Neural-network predictions for known or invented materials.

At the ML-r²SCAN+rVV10 level, the (212) surface of SrCuZn6 [P4/mmm] shows a work function of 3.66 eV. At the ML-HSE level, RbYMnBr6 (rubidium yttrium manganese bromide) [P312, no. 149] shows a predicted band gap of 4.89 eV.